Machine-learning estimates, not calculations

## α-Al2O3 in R-3c, vacancy of O next to interstitial C
estimated DFT-HSE06 results
remark: shallow levels aren't counted
transition level above valence band (+6/+4): 0.79 eV

## wurtzite zinc monoxide in P6₃mc, defect pair of F replacing O and Zr replacing Zn
ML-estimated DFT-HSE06 results
binding energy (positive if they attract) (between neutral defects): -0.73 eV

## zinc-blende GaAs in F-43m, B on Ga's site next to Na on Ga's site
estimated DFT-HSE06 results
binding energy (positive if they attract) (Fermi level at the valence band's top): 0.36 eV

## quartz (silicon(IV) oxide) in P3₂21, defect pair of C replacing Si and Zn replacing Si
estimated DFT-HSE06 results
remark: shallow levels aren't counted
transition level above valence band (-1/-2): 3.2 eV

## disilicon dinitride oxide in Cmc2₁, defect pair of Nb replacing Si and Te replacing O
surrogate DFT-HSE06 results
remark: shallow levels aren't counted
transition level above valence band (-1/-3): 6.43 eV

## monoclinic HfO2 in P21/c, Y on Hf's site next to a vacancy of Hf
ML-DFT-HSE06 results
binding energy (positive if they attract) (Y_Hf(-1) + v_Hf(-4) → Y_Hf–v_Hf(-5)): -0.62 eV

## molybdenite (molybdenum(IV) sulfide) in P6₃/mmc, defect pair of Mg replacing Mo and Co in an interstitial position
ML-DFT-HSE06 results
remark: shallow levels aren't counted
transition level above valence band (0/-1): 0.19 eV

## MgO in Fm-3m, Mn on Mg's site next to Na on Mg's site
ML-predicted DFT-HSE06 results
binding energy (positive if they attract) (Fermi level at the conduction band's bottom): -0.42 eV

## zinc telluride in F-43m, interstitial Ti diffusion, zinc-blende, q = +4
ML-DFT-r2SCAN results
migration barrier: 1.54 eV

## zinc-blende CdTe in F-43m, Ti on Cd's site next to Zn on Cd's site
surrogate DFT-HSE06 results
remark: shallow levels aren't counted
transition level above valence band (+2/+1): 0.82 eV

## fluorite calcium difluoride, defect pair of C replacing F and a F vacancy
ML-estimated DFT-HSE06 results
binding energy (positive if they attract) (C_F(0) + v_F(+1) → C_F–v_F(+1)): 0.8 eV

## tetragonal rutile tin(IV) oxide, defect pair of K replacing Sn and Zn replacing Sn
ML-DFT-HSE06 results
remark: shallow levels aren't counted
transition level below conduction band (0/-1): 1.92 eV

## 4H-carborundum, defect pair of a C interstitial and Li in an interstitial position
estimated DFT-HSE06 results
binding energy (positive if they attract) (C_i(0) + Li_i(+1) → C_i–Li_i(+1)): 1.03 eV

## romarchite (tin(II) oxide), defect pair of Si replacing O and a Sn vacancy
ML-DFT-HSE06 results
remark: shallow levels aren't counted
transition level above valence band (+4/+3): 0.3 eV

## wurtzite gallium mononitride, defect pair of Mg replacing Ga and Te replacing N
ML-estimated DFT-HSE06 results
remark: shallow levels aren't counted
transition level above valence band (+2/+1): 0.29 eV

## ZB indium monophosphide, defect pair of Cl replacing P and O replacing P
ML-DFT-HSE06 results
remark: shallow levels aren't counted
transition level above valence band (+3/+1): 0.63 eV

## diamond cubic elemental silicon in Fd-3m, defect pair of Cl on a lattice site and Cu in an interstitial position
ML-predicted DFT-HSE06 results
remark: shallow levels aren't counted
transition level above valence band (+1/0): 0.64 eV

## cubic scandium(III) oxide in Ia-3, defect pair of N replacing O and C in an interstitial position
estimated DFT-HSE06 results
remark: shallow levels aren't counted
transition level below conduction band (+5/+3): 5.33 eV

## zinc-blende ZnSe in F-43m, In on Zn's site next to a vacancy of Se
estimated DFT-HSE06 results
binding energy (positive if they attract) (In_Zn(+1) + v_Se(0) → In_Zn–v_Se(+1)): 0.71 eV

## beta-Ga2O3 in C2/m, Ta on Ga's site next to Y on Ga's site
ML-DFT-HSE06 results
remark: shallow levels aren't counted
transition level above valence band (+1/0): 3.81 eV

## cubic indium sesquioxide, defect pair of Mg replacing In and Cl in an interstitial position
surrogate DFT-HSE06 results
binding energy (positive if they attract) (between neutral defects): 2.76 eV

## monoclinic ZrO2 in P21/c, Ca on Zr's site next to interstitial O
surrogate DFT-HSE06 results
binding energy (positive if they attract) (Ca_Zr(-2) + O_i(-2) → Ca_Zr–O_i(-4)): -0.32 eV

## diamond-cubic Ge in Fd-3m, interstitial H next to interstitial K
ML-estimated DFT-HSE06 results
binding energy (positive if they attract) (between neutral defects): 1.34 eV

## zirconium(IV) silicate in I4₁/amd, defect pair of Ca replacing Zr and Y replacing Zr
ML-DFT-HSE06 results
binding energy (positive if they attract) (Ca_Zr(0) + Y_Zr(-1) → Ca_Zr–Y_Zr(-1)): 0.17 eV